Formula & Space group & Case & Theory & Remark & Result \\
\hline
Sb1 Se7 Sn4 & Cm & - & ML-r²SCAN+rVV10 & - & elastic constant (C44) 15 GPa \\
Cu2 O4 Ra1 & P1 & - & ML-r²SCAN & - & largest shear thickness coupling k2 2 % \\
amorphous Se33Te24S24Ge19 & - & - & ML-r²SCAN+rVV10 & a learned potential made the glass & mean coordination 2 \\
Al5NbN6 & C2/m & - & ML-r²SCAN & - & least unscreened plasma energy over polarisations 1.6 eV \\
KPO3 & P21/c & Cl on O's site, in the growth that favours it most & ML-r²SCAN with HSE06 band edges & further charges may be stable & formation energy with Fermi level at valence band top (charge -1) 6.3 eV \\
Bi5 Mo6 Sr2 & R3 & - & ML-r²SCAN & - & interband ε2 (1.25 eV) 18 \\
Ba6PdS5 & C2/m & - & ML-r²SCAN & - & hole polaron binding 107 meV \\
amorphous ZnO/In2O3-doped SnO2 (9.1 mol% ZnO and 1.5 mol% In2O3) & - & - & ML-r²SCAN with HSE06's shift & a learned potential made the glass; this method failed a lab check & refractive index at 633 nm 2.09 \\
TaIr3 (111) grown on hexagonal MoTe2 (0001) & - & - & ML-r²SCAN+rVV10 & - & shortest distance across 2.7 Å \\
Al1 P2 Sc1 & R-3m & - & ML-r²SCAN+rVV10 & - & widest phonon gap 0 cm-1 \\
Pd (111)/Ta-terminated TaB2 (0001) stack & - & - & ML-r²SCAN+rVV10 & - & spacing 2.2 Å \\
Cl9 Fe1 K2 Ti2 & P3 & - & ML-r²SCAN+U shifted to the HSE06 gap & - & estimated onset above band gap 0.09 eV \\